Properties predicted by machine learning for known or invented materials (not calculations).

CoAl3Si2 (space group Pbcn) by ML-r²SCAN -> phonon-limited resistivity at 300 K 53 μΩ cm
La2ScAl12Pd3Ru6 (space group I4/mmm) by ML-r²SCAN -> phonon-limited resistivity at 300 K 26.5 μΩ cm
Y2HfCdOs2Au2 (space group P4_2/mnm) by ML-r²SCAN -> phonon-limited resistivity at 300 K 21.7 μΩ cm
Ti6Co8Si2Ge3 (space group Pna21) by ML-r²SCAN -> phonon-limited resistivity at 300 K 114 μΩ cm
ZrNiAl-type LaPtSn by ML-PBEsol with spin–orbit coupling -> phonon-limited resistivity at 300 K 48 μΩ cm
HgPt3Al2 (space group P6/mmm) by ML-PBEsol with spin–orbit coupling -> phonon-limited resistivity at 300 K 10.9 μΩ cm
Hf3TaC4 (space group Pm-3m) by ML-PBEsol with spin–orbit coupling -> phonon-limited resistivity at 300 K 15.7 μΩ cm
ordered Hf0.25Ti0.75Fe (space group Pm-3m) by ML-r²SCAN -> phonon-limited resistivity at 300 K 7.4 μΩ cm